Estimates only: a machine-learned model predicted what each named method would give, and no value below is a calculation or measurement. Some random noise has been added.

For the Ag (111)/baddeleyite-type ZrO2 (-111) junction incorporating F at 1/3 monolayer coverage (remark: this method failed a lab check: a work of adhesion's change between two substrates), ML-predicted r²SCAN+rVV10 gives the work of separation (relaxed, with the impurity staying on whichever surface gives the lower energy) as 1.4 J/m^2.
Based on ML-predicted r²SCAN, the relaxed work of adhesion for TaB (101) covered first with 6.4 Mn atoms per square nanometre and then with Au (001) (remark: not checked against measurements) is estimated at 2.9 J/m^2.
The ML-predicted r²SCAN+rVV10 result for the relaxed separation energy per unit area of Ag (001) on corundum-type In2O3 (0001) with B at a dose of 2.5e14 cm^-2 where the two meet (remark: this method failed a lab check: a work of adhesion's change between two substrates) is about 1.6 J/m^2.
In ML-predicted r²SCAN+rVV10, the relaxed work of adhesion associated with the Rh (001)/bixbyite-type In2O3 (110) junction incorporating Cl at a coverage of 0.58 ML (remark: this method failed a lab check: a work of adhesion's change between two substrates) is 0.4 J/m^2.
What does ML-predicted r²SCAN+rVV10 give for the relaxed separation energy per unit area of a film of Al3Sc (111) on Ta2C (01-11) with a sheet density of 4.0e14 S atoms per cm² at the interface (remark: this method has passed no lab check, and failed one on pairs that react)? 1.27 J/m^2.
The ML-predicted r²SCAN+rVV10 relaxed separation work (lower of the values for leaving the impurity on the film or on the substrate) for an overlayer of Cu3Au (111) on SrO (001) with Mn at an areal density of 12.1 nm^-2 at the buried interface (remark: this method failed a lab check: a work of adhesion's change between two substrates) is 2.0 J/m^2.
When LiGaO2 (010) coated with Ni (001), with C impurities at 1.3e15 cm⁻² at the boundary (remark: not checked against measurements) is treated with ML-predicted r²SCAN, the relaxed film-substrate work of separation is 1.1 J/m^2.
For the work of adhesion (energy per area to part the interface into relaxed surfaces, leaving the impurity where the energy is lower) for a film of NiAl (110) on Mo5Si3 (101) with Mn at an areal density of 7.7 nm^-2 at the interface (remark: this method has passed no lab check, and failed one on pairs that react), the ML-predicted r²SCAN+rVV10 value is about 3.46 J/m^2.
The ML-predicted r²SCAN+rVV10 data give the impurity-modified work of separation for In (101) deposited over F at 11.2 atoms per nm² on TiN (110) (remark: this method has passed no lab check, and failed one on pairs that react) as 0.8 J/m^2.
For the Ag (001)/Ta2B (101) interface with O at 9.2 atoms per nm² (remark: not checked against measurements), we find the ML-predicted r²SCAN work of separation (relaxed separated slabs minus the joined interface, per unit area, with the impurity on its preferred side) to be about 0.7 J/m^2.
The film-substrate work of separation (including relaxation, with the impurity remaining on the surface where it is more stable) that ML-predicted r²SCAN+rVV10 assigns to LaOCl (001) coated with Mo (110), with 0.67 ML of C at the boundary (remark: this method failed a lab check: a work of adhesion's change between two substrates) is 0.39 J/m^2.
The ML-predicted r²SCAN+rVV10 data give the film-substrate work of separation (including relaxation, with the impurity remaining on the surface where it is more stable) for the Rh (001)/B-ended NbB2 (0001) interface after the addition of a sheet density of 1.0e15 C atoms per cm² (remark: this method has passed no lab check, and failed one on pairs that react) as 1.78 J/m^2.
With ML-predicted r²SCAN+rVV10, the work of separation (relaxed separated slabs minus the joined interface, per unit area, with the impurity on its preferred side) for the interface between Pt (111) and tetragonal zirconia-type HfO2 (101) containing B at an areal density of 2.2 nm^-2 (remark: this method failed a lab check: a work of adhesion's change between two substrates) is about 1.63 J/m^2.
